{"formula": "C5H5Br3GaN", "sg": "P21/c", "case": "neutral Br vacancy, Br-rich", "xc": "ML-DFT-r2SCAN", "formation energy [eV]": 2.69}
{"formula": "monolayer MoSSe (S side down) on TaN(100)", "xc": "ML-r²SCAN+rVV10", "unrelaxed work of separation W_sep [J/m²]": 1.75}
{"formula": "urusovite (AlAsCuO5)", "case": "(112) surface plane, from the bulk band edges", "xc": "ML-DFT-HSE06", "ionisation energy [eV]": 8.75}
{"formula": "Sb2SnZr6", "sg": "P-62m, #189", "xc": "ML-DFT-r2SCAN", "plasma frequency [eV]": 1.81}
{"formula": "SbS2", "sg": "C2/m", "case": "C on Sb's site", "xc": "an ML model of the study of a defect (r²SCAN+rVV10, against HSE06's band edges)", "remark": "further charges may be stable", "energy of formation of the defect with the Fermi energy at the gap centre, in the growth limit that favours it [eV]": 2.42}
{"formula": "Ga5O12Sc3", "sg": "Ia-3d, #230", "case": "O self-interstitial (O_{i})", "xc": "ML-DFT-HSE06", "remark": "further charges may be stable", "charge-state transition level (0/+) referenced to the VBM [eV]": 1.14}
{"formula": "Ba2Nb2O7", "sg": "C2, #5", "case": "Ge replacing Nb (GeNb)", "xc": "ML-r²SCAN+rVV10 with HSE06 band edges", "remark": "further charges may be stable", "charge-state transition level (0/+) referenced to the VBM [eV]": 1.01}
{"formula": "potassium cobalt trifluoride", "sg": "Pm-3m, #221", "xc": "ML-DFT-HSE06", "high-frequency dielectric constant": 2.26}